Estimates, from a fitted model

Columns: ML-estimated band gap [electron-volts]; ML-estimated bulk modulus [GPa]; ML-estimated heat of formation [eV/atom]; ML-estimated total thermal conductivity [W m⁻¹ K⁻¹]
In2SnTe3 (indium tin telluride) 0.46 31.2 -0.37 0.57
CaO2Rh2Se2 1.10 103 -1.27 3.3
EuCu2BaS4 (europium copper barium sulfide) 1.56 60 -1.47 1.1
LiY3P2S10 2.86 51 -1.48 1.3
Mg0.87Cd0.13O (magnesium cadmium oxide) 5.56 152 -2.85 7.1
CoGeKTe4 0.68 19.4 -0.41 0.9
Li3Mg3Se16TaTm6 1.96 51 -1.72 1.3
Na0.5Li0.5P (sodium lithium phosphide) [P2_12_12_1] 1.43 32.2 -0.51 2.2
Mg0.34Fe0.66Bi2O4 (magnesium iron bismuth oxide) 1.94 71 -1.47 1.3
Rb0.48GaCu0.52Se2 (rubidium gallium copper selenide) 1.72 35.2 -0.85 1.1
Sm5AgS7.2O0.8 2.35 81 -2.24 1.2
IrAs1.9Si0.1 0.96 179 -0.48 11
Na0.2Cu1.8Te (sodium copper telluride) 0.76 55 -0.22 1.0
AuCl6LiRb2 1.96 17.9 -1.48 0.68
As2Ca3S8 2.39 38.5 -1.19 1.7
KInSi2S6 3.09 25.5 -0.99 1.2